Estimates for ideal, clean interfaces

When R3m GeTe(11-20) on Pnma GeS(001) is calculated with ML-estimated r2SCAN+rVV10, the work of separation is 0.3 J/m².

We ran ML-estimated r2SCAN+rVV10 on KYS2 (10-14) with a bismuth (0001) overlayer (remark: this method failed a lab check: work of separation) and found that its work of separation is 0.3 J/m².

When Ta2Se (001) with a nickel monosilicide (011) overlayer is calculated with ML-estimated r2SCAN+rVV10, the work of separation is 0.7 J/m².

We ran ML-estimated r2SCAN+rVV10 on Fm-3m PrH2(111) on F-43m SiGe(110) (remark: this method failed a lab check: work of separation) and found that its work of separation is 1.8 J/m².

When I41md TaP(103) on Fm-3m Cu(100) is calculated with ML-estimated r2SCAN+rVV10, the work of separation is 2.9 J/m².

We ran ML-estimated r2SCAN+rVV10 on Pmmn Ag3Sn(001) on Pm-3m MgPd(111) and found that its work of separation is 2.4 J/m².

When aluminum antimonide (100) with a magnesium germanide (110) overlayer is calculated with ML-estimated r2SCAN+rVV10, the work of separation is 1.2 J/m².

We ran ML-estimated r2SCAN+rVV10 on hafnium dihydride (101) with a chromium monoboride (021) overlayer and found that its work of separation is 4 J/m².

We ran ML-estimated r2SCAN+rVV10 on NbRu (101) with a cadmium (10-10) overlayer and found that its work of separation is 2.7 J/m².

We ran ML-estimated r2SCAN+rVV10 on TiPtGe (110) with a Cu3VS4 (110) overlayer and found that its work of separation is 1.6 J/m².

When cadmium fluoride (110) with a HoTl (100) overlayer is calculated with ML-estimated r2SCAN+rVV10 (remark: this method failed a lab check: work of separation), the work of separation is 3.7 J/m².

We ran ML-estimated r2SCAN+rVV10 on Pm-3m AuZn(111) on I4/mcm Cr5B3(001) and found that its work of separation is 3.6 J/m².